{"compound": "ZnPdIrBa2", "space_group": "P4/nmm", "method": "ML-DFT-r2SCAN", "cohesive energy including spin-orbit coupling [eV per atom]": 3.6}
{"compound": "Bi2Cu(SeO3)4", "space_group": "P21/c", "method": "ML-DFT-r2SCAN", "cohesive energy including spin-orbit coupling [eV per atom]": 3.6}
{"compound": "Pt2Ir2Ga3ZnAl", "space_group": "P4mm", "method": "ML-DFT-r2SCAN", "cohesive energy including spin-orbit coupling [eV per atom]": 4.6}
{"compound": "ZnAuTi", "space_group": "P6_3/mmc", "method": "ML-DFT-r2SCAN", "cohesive energy including spin-orbit coupling [eV per atom]": 3.6}
{"compound": "Ca3IrIn", "space_group": "Fmmm", "method": "ML-DFT-r2SCAN", "cohesive energy including spin-orbit coupling [eV per atom]": 3.4}
{"compound": "CrRh5Pd2", "space_group": "I4/mmm", "method": "ML-DFT-r2SCAN", "cohesive energy including spin-orbit coupling [eV per atom]": 4.8}
{"compound": "InPt6Mo", "space_group": "P4/mmm", "method": "ML-DFT-r2SCAN", "cohesive energy including spin-orbit coupling [eV per atom]": 5.2}
{"compound": "BiRh2Ca2", "space_group": "C2/c", "method": "ML-DFT-r2SCAN", "cohesive energy including spin-orbit coupling [eV per atom]": 3.8}
{"compound": "AuPd12Ag12Mn3", "space_group": "P4/mmm", "method": "ML-DFT-r2SCAN", "cohesive energy including spin-orbit coupling [eV per atom]": 3.7}
{"compound": "La4Cu2Ni4Sb8Au3", "space_group": "Pm", "method": "ML-r2SCAN+rVV10", "cohesive energy including spin-orbit coupling [eV per atom]": 4.3}
{"compound": "YbRbAs4O12", "space_group": "Cmmm", "method": "ML-DFT-r2SCAN", "cohesive energy including spin-orbit coupling [eV per atom]": 4.4}
{"compound": "Y5Cu6PdRh", "space_group": "P4/mmm", "method": "ML-DFT-r2SCAN", "cohesive energy including spin-orbit coupling [eV per atom]": 4.4}
{"compound": "La2CuAu3", "space_group": "Fmmm", "method": "ML-DFT-r2SCAN", "cohesive energy including spin-orbit coupling [eV per atom]": 4.5}
{"compound": "Cu2AuSn4", "space_group": "R-3m", "method": "ML-DFT-r2SCAN", "cohesive energy including spin-orbit coupling [eV per atom]": 3.4}
{"compound": "OsVTlO5", "space_group": "C2/c", "method": "ML-DFT-r2SCAN", "cohesive energy including spin-orbit coupling [eV per atom]": 5.2}
{"compound": "HgMn2Y4Te16", "space_group": "P4mm", "method": "ML-r2SCAN+rVV10", "cohesive energy including spin-orbit coupling [eV per atom]": 3.5}
{"compound": "Sr2Au3ZnSb4", "space_group": "P-4m2", "method": "ML-DFT-r2SCAN", "cohesive energy including spin-orbit coupling [eV per atom]": 3.2}
{"compound": "Ti2MgReO6", "space_group": "Fm-3m", "method": "ML-DFT-r2SCAN", "cohesive energy including spin-orbit coupling [eV per atom]": 6.1}
{"compound": "Bi6YLa5", "space_group": "C2/m", "method": "ML-r2SCAN+rVV10", "cohesive energy including spin-orbit coupling [eV per atom]": 4.4}
{"compound": "Au2ZnGd2", "space_group": "Immm", "method": "ML-DFT-r2SCAN", "cohesive energy including spin-orbit coupling [eV per atom]": 4.0}
{"compound": "Pt4La4Y5", "space_group": "I4/m", "method": "ML-DFT-r2SCAN", "cohesive energy including spin-orbit coupling [eV per atom]": 5.2}
{"compound": "Li2SnN", "space_group": "I41/a", "method": "ML-DFT-r2SCAN", "cohesive energy including spin-orbit coupling [eV per atom]": 3.2}
{"compound": "OsCsOF4", "space_group": "C2/m", "method": "ML-r2SCAN+rVV10", "cohesive energy including spin-orbit coupling [eV per atom]": 4.5}
{"compound": "Pt9Zn2Sb", "space_group": "P4/mmm", "method": "ML-DFT-r2SCAN", "cohesive energy including spin-orbit coupling [eV per atom]": 4.6}